Rough figures, taken from calculations and perturbed at random

We ran approximate HSE06 on C(O) diffusing via V(O) in the 0 charge state in ZrO2 (monoclinic) and found that its migration energy (along [0 1 0]) is 2.16 eV.

We ran approximate HSE06 on F_O–V_O pair carrying total charge +1 in Sc2O3 (bixbyite) (remark: At the highest saddle the closed shell isn't the lowest electronic state) and found that its long-range migration barrier (in all three dimensions) is 2.97 eV.

We ran approximate r2SCAN on migration of interstitial zirconium in HfO2 [Pca21] (polar orthorhombic, charge +2, unpaired electrons: 2) (remark: The search reached its limit of time before it had tried every likely hop, so a lower path is likelier than usual; r2SCAN's barrier changed by +0.51 eV from the smaller supercell to the larger, so it may not be converged in the cell's size; If the spin changes on the way, to 0 unpaired electrons, the barrier in r2SCAN could be as low as 2.00 eV; If the spin changes on the way, to 0 unpaired electrons, the barrier in HSE06 could be as low as 2.05 eV) and found that its long-range migration barrier (within the (0 1 0) plane) is 2.91 eV.